# Surrogate-model predictions for known or invented materials (not first-principles results)

crystal; symmetry; functional; result
B2 K2 O8 Pb1; #40; ML-r2SCAN, quasi-harmonic to first order; direction-averaged linear expansion coefficient α_L(300 K) computed with the r2SCAN functional 16.2 ×10⁻⁶ K⁻¹
Ba18LiP6Au3N7; R3m; ML-r2SCAN, quasi-harmonic to first order; direction-averaged linear expansion coefficient α_L(300 K) computed with the r2SCAN functional 14.6 ×10⁻⁶ K⁻¹
Fe1 Ni3 Sn8; #221; ML-r2SCAN; average linear thermal expansivity at T = 300 K 14.9 ×10⁻⁶ K⁻¹
Ge1 Ni4 Pt8 Sr6 Zn16; #1; ML-r2SCAN, quasi-harmonic to first order; direction-averaged linear expansion coefficient α_L(300 K) computed with the r2SCAN functional 14.0 ×10⁻⁶ K⁻¹